Wherever a method is named below, the value is a machine-learned estimate of what it would give, not a calculation or measurement. Some random noise has been added.

For a substitutional As atom at the TiGe2/Si(111) interface (remark: an idealized interface), we find the estimated r2SCAN best-site segregation energy (interface minus semiconductor interior) to be -1.2 eV.
For interstitial Li at the plane of contact between Sr and Si(001) (remark: an idealized interface), the best-site segregation energy at the estimated r2SCAN level of theory is 0.0 eV.
Evaluating the dopant segregation energy (best interface site relative to the semiconductor interior, negative if the interface is preferred) for one Ga atom in place of a host Si atom at an interface site in the YRh2/SiGe(001) stack (remark: an idealized interface) with estimated r2SCAN gives -0.74 eV.
For reference, the estimated r2SCAN segregation energy (best interface site versus semiconductor bulk, negative values favour pile-up) for Te on a host lattice site at the interface that SiGe(001) forms with HfSi (remark: an idealized interface) is about -2.70 eV.
With the estimated r2SCAN functional, the interface segregation energy (lowest-energy interface site minus semiconductor bulk site) for the Zr_i defect at the boundary between Si(111) and a film of CrGe (remark: an idealized interface) works out to about -2.7 eV.
We report the estimated r2SCAN best-site segregation energy (interface minus semiconductor interior) for an extra Ag atom between lattice sites at the boundary between Si(111) and a film of Yb3Ge5 (remark: an idealized interface) as 0.0 eV.
If you need the interfacial segregation energy (energy at the preferred interface site, taking the semiconductor interior as zero) for the Mo interstitial at the Si(001) face beneath a layer of Sb (remark: an idealized interface), estimated r2SCAN gives -0.7 eV.
Density functional theory with estimated r2SCAN puts the interface segregation energy (lowest-energy interface site minus semiconductor bulk site) for a single Ag interstitial located at the Ge(001)/Mo boundary (remark: an idealized interface) at about -2.0 eV.
The estimated r2SCAN number for the dopant segregation energy (best interface site relative to the semiconductor interior, negative if the interface is preferred) of the Hf interstitial at the junction of YGe and Si(110) (remark: an idealized interface) is -2.34 eV.
For a system consisting of the In_Ge substitutional defect at the buried interface of TaSi2-covered Ge(110) (remark: an idealized interface), the estimated r2SCAN segregation energy (final minus initial energy as the dopant leaves the semiconductor interior for the best interface site) is about -0.8 eV.
According to estimated r2SCAN, the bulk-to-interface transfer energy (dopant energy at the best interface site minus that in the semiconductor) for a single Na interstitial at the Zr5Ge3/Si(110) interface (remark: an idealized interface) equals -1.0 eV.
Density functional theory with estimated r2SCAN puts the dopant segregation energy (best interface site relative to the semiconductor interior, negative if the interface is preferred) for Bi on the Si sublattice located at the SiGe(001)/ZrPt3 boundary (remark: an idealized interface) at -0.4 eV.
Estimated r2SCAN | Mo at an interstitial site at the interface of Fe3Si (D03) on SiGe(110) (remark: an idealized interface) | segregation energy (negative when the best interface site is more stable than a site inside the semiconductor) | -2.4 eV
The estimated r2SCAN result for the interfacial dopant segregation energy of the Mg-on-Si substitution at the interface that SiGe(001) forms with Os (remark: an idealized interface) is about -2.2 eV.
Property: dopant segregation energy; system: WB on Si(001) with one Co atom in an interstitial position at the interface (remark: an idealized interface); estimated r2SCAN value: -2.2 eV.
